Values estimated by a neural network for materials that may not exist (not first-principles results).

monoclinic C2H8I3MnN in P21/c / ML-r2SCAN+rVV10 / G-modulus 5.5 GPa